Machine-learning estimates, not calculations

{"compound": "Fm-3m Co(100) on Pnma CaTiO3(010)", "method": "surrogate r²SCAN+rVV10", "remark": "this method failed a lab check: work of separation", "work of separation [J m-2]": 1.83}
{"compound": "Pc Ag2ZnSiO4(010) on P-3m1 Ge2Sb2Te5(0001)", "method": "surrogate r²SCAN+rVV10", "work of separation [J m-2]": 0.49}
{"compound": "cubic TmMg (100)/hexagonal YB₂ (112̄0) interface", "method": "surrogate r²SCAN+rVV10", "work of separation [J m-2]": 2.69}
{"compound": "Fd-3m LaRh2(110) on Pm-3m FeCo(110)", "method": "surrogate r²SCAN+rVV10", "work of separation [J m-2]": 3.53}
{"compound": "cubic TmMg (100)/tetragonal Ba₂SnO₄ (001) interface", "method": "surrogate r²SCAN+rVV10", "remark": "this method failed a lab check: work of separation", "work of separation [J m-2]": 1.57}
{"compound": "cubic NaCl (100)/orthorhombic LiC (011) interface", "method": "surrogate r²SCAN+rVV10", "work of separation [J m-2]": 0.29}
{"compound": "cubic C (100)/trigonal BaMg₂As₂ (101̄1) interface", "method": "surrogate r²SCAN+rVV10", "work of separation [J m-2]": 1.37}
{"compound": "Fm-3m Co2MnSi(111) on P63/mmc Ti2InN(0001)", "method": "surrogate r²SCAN+rVV10", "work of separation [J m-2]": 4.72}